A fitted model's guesses

ML-r²SCAN+rVV10 run on 55.3SnO2-17.6In2O3-21.2HfO2-5.9BaO glass (mol%) (remark: a learned potential made the glass) finished: density = 7.09 g/cm³
ML-r²SCAN+rVV10 run on 51.5HfO2-17Al2O3-21.1ZrO2-10.5TiO2 glass (mol%) (remark: a learned potential made the glass) finished: density = 6.77 g/cm³
ML-r²SCAN+rVV10 run on amorphous Zn40Al30Sn20Ga10 oxide (remark: a learned potential made the glass) finished: density = 5.10 g/cm³
ML-r²SCAN+rVV10 run on 73SiO2-27CaO glass (mol%) (remark: a learned potential made the glass) finished: density = 2.54 g/cm³
ML-r²SCAN+rVV10 run on La0.58Ba0.42O1.196N0.063 glass (remark: a learned potential made the glass) finished: density = 5.79 g/cm³
ML-r²SCAN+rVV10 run on amorphous Zn60Y40 oxide (remark: a learned potential made the glass) finished: density = 5.38 g/cm³
ML-r²SCAN+rVV10 run on 54.2WO3-13La2O3-22.6ZrO2-10.2MgO glass (mol%) (remark: a learned potential made the glass) finished: density = 5.99 g/cm³
ML-r²SCAN+rVV10 run on 55ZnO-31SnO2-14WO3 glass (mol%) (remark: a learned potential made the glass) finished: density = 6.32 g/cm³
ML-r²SCAN+rVV10 run on 52.3TeO2-34.1ZnO-13.6Ga2O3 glass (mol%) (remark: a learned potential made the glass) finished: density = 5.40 g/cm³
ML-r²SCAN+rVV10 run on 88SiO2-12ZnO glass (mol%) (remark: a learned potential made the glass) finished: density = 2.44 g/cm³
ML-r²SCAN+rVV10 run on amorphous Si79Ba21 oxynitride with 59% N (remark: a learned potential made the glass) finished: density = 3.54 g/cm³
ML-r²SCAN+rVV10 run on P36Ge7Sb12Se45 glass (remark: a learned potential made the glass) finished: density = 4.08 g/cm³